Estimated by a model fitted to DFT

{"compound": "Hf0.5Zr0.5O2 in hafnia's polar orthorhombic form, with Hf and Zr in alternate (001) planes", "system": "W substituting for Hf directly beside the Na-on-Zr substitution", "method": "surrogate HSE06", "binding energy of the -6 complex [eV]": -0.99}
{"compound": "hexagonal La2O3", "system": "Te_O substitution next to a H_i interstitial", "method": "estimated HSE06", "remark": "shallow levels aren't counted", "E(+7/+5) − E_VBM [eV]": 0.63}
{"compound": "monoclinic ZrO2", "space_group": "P21/c", "system": "complex of a nitrogen atom occupying an oxygen site and tin on the zirconium site", "method": "estimated HSE06", "remark": "shallow levels aren't counted", "energy of the +4/+3 transition above the valence band top [eV]": 1.24}
{"compound": "beta-Si3N4", "space_group": "P63/m", "system": "C_Si-Se_N pair", "method": "surrogate HSE06", "remark": "shallow levels aren't counted", "transition level for -1/-3 relative to the VBM [eV]": 4.84}